Calculated results with some random noise added

Within approximate HSE06, a Be dopant on a B site adjacent to interstitial H in c-boron arsenide is found to have an E(2-/0) - E_VBM of 1.9 eV.

Within approximate HSE06, a Ga dopant on a Si site adjacent to a Sb dopant on a Si site in zinc-blende Si0.5Ge0.5 (compositionally ordered alloy) is found to have a complex binding energy (neutral defects, > 0 is attractive) of 1.71 eV.

Within approximate r²SCAN, interstitial Br diffusion in zircon-type ZrSiO4 in I41/amd (singly negative) (remark: In r2SCAN a form with the displaced host atom further from the guest, or the host further rearranged, lies up to 1.1 eV below the lowest compact form) is found to have a migration energy (Em) parallel to [0 0 1] of 0.53 eV.

Vacancy-mediated Zr diffusion on the Ta sublattice in bcc tantalum metal in Im-3m was studied in approximate r²SCAN, where its migration barrier in all three dimensions equals 0.51 eV.

Within approximate HSE06, a Ga-on-Zn antisite adjacent to a N dopant on an O site in monoclinic IGZO in P2/m (compositionally ordered alloy) (remark: Ga_Zn–N_O(+4) may not be converged) is found to have an E(+/4+) - E_VBM of 0.1 eV.

Within approximate HSE06, interstitial W diffusion in bixbyite yttria in Ia-3 (doubly positive, unpaired electrons: 2) is found to have a migration barrier in all three dimensions of 2.39 eV.

A carbon–silicon divacancy in 3C-silicon carbide was studied in approximate HSE06 (remark: v_Si(+1) can rearrange into a lower defect; v_Si can rearrange into a lower defect), where its complex binding energy (EF at the VBM, > 0 is attractive) equals 1.75 eV.

Interstitial Ag diffusion in rutile titania in P42/mnm (doubly positive, unpaired electrons: 1) was studied in approximate r²SCAN (remark: The test that the top is a first-order saddle didn't settle), where its migration energy (Em) parallel to [0 0 1] equals 0.56 eV.

Within approximate HSE06, Al on Si's site next to N on O's site in Si2N2O in Cmc21 is found to have a complex binding energy (Al(Si)^{-} + N(O)^{0} ⇌ (Al(Si)–N(O))^{-}, > 0 is attractive) of -0.37 eV.

Within approximate r²SCAN, Ta migration by the interstitial mechanism in HfO2 in P21/c (monoclinic, charge +2, unpaired electrons: 1) is found to have a migration energy (Em) parallel to [1 0 1] of 2.68 eV.

A C dopant on an O site adjacent to a Sr dopant on a Hf site in monoclinic ordered Hf0.5Zr0.5O2 in Pc (compositionally ordered alloy) was studied in approximate HSE06, where its E(2-/-) - E_VBM equals 3.26 eV.

A Hf dopant on an In site adjacent to interstitial F in c-indium(III) oxide was studied in approximate HSE06 (remark: Hf_In–F_i can rearrange into a lower defect; F_i(+1) can rearrange into a lower defect; F_i can rearrange into a lower defect), where its complex binding energy (Fermi level at the host's own trapped hole's level, > 0 is attractive) equals 0.42 eV.

Within approximate r²SCAN, interstitial Ni diffusion in rhombohedral lithium tantalate in R3c (doubly positive, unpaired electrons: 2) is found to have a ΔEm for migration in the (0 0 1) plane of 2.04 eV.

Within approximate HSE06, a F dopant on an O site adjacent to an In dopant on a Sn site in rutile stannic oxide is found to have a complex binding energy (EF at midgap, > 0 is attractive) of 0.5 eV.

Within approximate HSE06, interstitial Ar diffusion in diamond-cubic carbon in Fd-3m (net charge 0) (remark: At the highest saddle the closed shell isn't the lowest electronic state) is found to have a migration barrier in all three dimensions of 3.39 eV.

A C dopant on an O site adjacent to an In dopant on a Ga site in monoclinic gallium(III) oxide was studied in approximate HSE06 (remark: the host may rearrange around C_O–In_Ga(+2)), where its E(2+/3+) - E_VBM equals 1.73 eV.

Pt on Si's site next to interstitial Li in diamond cubic Si in Fd-3m was studied in approximate HSE06, where its complex binding energy (Pt(Si)^{-} + Li(i)^{+} + e⁻ ⇌ (Pt(Si)–Li(i))^{-}, > 0 is attractive) equals 1.21 eV.

A Si dopant on a Ge site adjacent to the Ge vacancy in quartz-type germania was studied in approximate HSE06 (remark: Si_Ge–v_Ge(-4) may not be converged; Si_Ge–v_Ge can rearrange into a lower defect; v_Ge(-4) may not be converged; v_Ge can rearrange into a lower defect), where its complex binding energy (Si(Ge)^{0} + V(Ge)^{4-} ⇌ (Si(Ge)–V(Ge))^{4-}, > 0 is attractive) equals -0.11 eV.

Cl on O's site next to Ge on Al's site in α-Al2O3 in R-3c was studied in approximate HSE06, where its complex binding energy (EF at the VBM, > 0 is attractive) equals -0.59 eV.

An Al dopant on a Si site adjacent to a Ti dopant on a Si site in β-silicon nitride was studied in approximate HSE06, where its complex binding energy (neutral defects, > 0 is attractive) equals 0.32 eV.

An Al dopant on a La site adjacent to an O interstitial in hexagonal lanthana was studied in approximate HSE06, where its E(2-/0) - E_VBM equals 1.36 eV.

Within approximate HSE06, a F dopant on an O site in B1 magnesia (remark: at or just beyond a band edge in HSE06) is found to have an E_CBM - E(-/+) of -0.02 eV.

Interstitial Si diffusion in rhombohedral LAO in R-3c (net charge 0) was studied in approximate HSE06 (remark: r2SCAN's barrier changed by -0.34 eV from the smaller supercell to the larger, so it may not be converged in the cell's size), where its migration barrier in all three dimensions equals 1.77 eV.

An Al dopant on a Ga site adjacent to a Ge dopant on a Ga site in wurtzite gallium(III) nitride in P63mc was studied in approximate HSE06, where its complex binding energy (Al(Ga)^{0} + Ge(Ga)^{+} ⇌ (Al(Ga)–Ge(Ga))^{+}, > 0 is attractive) equals 0.28 eV.